# Learned estimates of DFT results for possibly hypothetical materials (not simulated directly)

| Compound | Functional | Remark | Predicted optical band gap (Tauc) [eV] |
|---|---|---|---|
| amorphous Si59Al28Ca13 oxynitride with 25% N | ML-r²SCAN with HSE06's shift | a learned potential made the glass; this method failed a lab check | 5.60 |
| non-crystalline gallium-indium-selenium (28 at.% Ga, 14 at.% In and 58 at.% Se) | ML-r²SCAN with HSE06's shift | a learned potential made the glass; this method failed a lab check | 1.57 |
| non-crystalline Ge₃₀.₉La₄.₂O₅₈.₄N₆.₅ | ML-r²SCAN with HSE06's shift | a learned potential made the glass; this method failed a lab check | 4.21 |
| non-crystalline Mg₃₄.₉Al₁₅.₇O₃₁.₁N₁₈.₃ | ML-r²SCAN with HSE06's shift | a learned potential made the glass; this method failed a lab check | 3.25 |
| non-crystalline tin-phosphorus-tellurium-selenium (37 at.% Sn, 3 at.% P, 12 at.% Te and 48 at.% Se) | ML-r²SCAN with HSE06's shift | a learned potential made the glass; this method failed a lab check | 0.83 |
| non-crystalline Mg-Nb-Si-O (cation ratio Mg:Nb:Si = 59:34:7) | ML-r²SCAN with HSE06's shift | a learned potential made the glass; this method failed a lab check | 4.53 |
| amorphous Ni72Hf20Nb8 oxide | ML-r²SCAN with HSE06's shift | a learned potential made the glass; this method failed a lab check | 4.17 |
| non-crystalline B₁₇.₃Nb₁₃.₈Ti₃.₅O₆₁.₅N₃.₉ | ML-r²SCAN with HSE06's shift | a learned potential made the glass; this method failed a lab check | 4.06 |
| non-crystalline Si₂₇.₁B₁₄.₆O₂₂.₇N₃₅.₆ | ML-r²SCAN with HSE06's shift | a learned potential made the glass; this method failed a lab check | 4.80 |
| non-crystalline germanium-antimony-tellurium (6 at.% Ge, 37 at.% Sb and 57 at.% Te) | ML-r²SCAN with HSE06's shift | a learned potential made the glass; this method failed a lab check | 0.64 |
| amorphous Si46Zr30O24 oxide | ML-r²SCAN with HSE06's shift | a learned potential made the glass; this method failed a lab check | 5.75 |
| non-crystalline arsenic-antimony-tellurium-selenium (14 at.% As, 41 at.% Sb, 29 at.% Te and 16 at.% Se) | ML-r²SCAN with HSE06's shift | a learned potential made the glass; this method failed a lab check | 0.62 |